* RaRhAl4 (space group Pmma): ML-DFT (r2SCAN) √⟨v_F²⟩ 5.69 ×10⁵ m/s